Rough figures, taken from calculations and perturbed at random

Crystal  Symmetry  System  Theory  Remark  Result
alpha-quartz SiO2  P3221  first-neighbour pair formed by the O interstitial and a single Zr atom replacing Si  approximate HSE06  -  binding energy of the neutral pair 0.31 eV
Hf0.5Zr0.5O2 in hafnia's polar orthorhombic form, with Hf and Zr in alternate (001) planes  -  Al substituting for Zr paired with substitutional N on the O sublattice  approximate HSE06  -  binding energy (positive if they attract) (Al_Zr(-1) + N_O(0) → Al_Zr–N_O(-1)) -0.2 eV
4H-SiC  -  single F atom replacing C as a nearest neighbour of an interstitial O atom  approximate HSE06  -  pair binding energy for a Fermi level at mid-gap 5.02 eV
theta-Al2O3  -  nearest-neighbor pair of an O vacancy and a Hf_Al substitution  approximate HSE06  Hf_Al–v_O(+3) has rearranged away from the named sites  transition level above valence band (+3/+1) 3.09 eV
MoS2  P63/mmc  Fe in interstitial configuration in the +1 charge state, bulk 2H, unpaired electrons: 3  approximate r2SCAN  -  rate-limiting migration barrier (within the (0 0 1) plane) 0.04 eV
zinc-blende InP  F-43m  P_In-Se_P pair  approximate HSE06  at or just beyond a band edge in HSE06  transition level below conduction band (+3/+2) 1.35 eV
ferroelectric orthorhombic HfO2  -  Mg at a Hf site beside a C_O substitution  approximate HSE06  C_O–Mg_Hf(-2) has rearranged away from the named sites; the host may rearrange around C_O–Mg_Hf(-2)  -2/-4 level relative to the VBM 4.01 eV
cubic diamond (C)  -  single B atom replacing C directly beside S on the C sublattice  approximate HSE06  -  transition level above valence band (+1/0) 4.19 eV
monoclinic ZrO2  -  C_O-Y_Zr complex  approximate HSE06  the host may rearrange around C_O(+4)  pair binding energy at total charge +3 1.87 eV
argutite (GeO2)  -  vacant Ge site beside a Sb atom occupying a Ge site  approximate HSE06  v_Ge(-4) may not be converged; v_Ge can rearrange into a lower defect  binding energy (positive if they attract) (Sb_Ge(+1) + v_Ge(-4) → Sb_Ge–v_Ge(-3)) 1.63 eV
zircon, ZrSiO4  -  nearest-neighbour configuration of one P atom in place of a host Si atom and P occupying one Si site  approximate HSE06  -  energy released by the reaction P_Si(+1) + P_Si(+1) → P_Si–P_Si(+2) -0.32 eV
beta-Ga2O3  C2/m  O vacancy beside S at an O site  approximate HSE06  S_O–v_O(+6) may not be converged; the host may rearrange around S_O–v_O(+6); S_O(+4) may not be converged; the host may rearrange around S_O(+4)  binding energy (positive if they attract) (S_O(+4) + v_O(+2) → S_O–v_O(+6)) -1.65 eV
rhombohedral LaAlO3  R-3c  O vacancy beside the La vacancy  approximate HSE06  -  +1/0 thermodynamic level below the CBM 5.24 eV
cubic GaAs  -  Ga_As-Si_As complex  approximate HSE06  -  -1/-2 thermodynamic level (from VBM) 0.78 eV
In2O3  -  Cr on interstitial sites carrying total charge +3, bixbyite, unpaired electrons: 3  approximate HSE06  r2SCAN's barrier changed by -0.30 eV from the smaller supercell to the larger, so it may not be converged in the cell's size  kinetic barrier to long-range diffusion (in all three dimensions) 1.56 eV
wurtzite GaN  -  In occupying one Ga site as a nearest neighbour of a single Cd atom replacing Ga  approximate HSE06  -  complex binding energy, Cd_Ga(-1) + In_Ga(0) → Cd_Ga–In_Ga(-1) -0.08 eV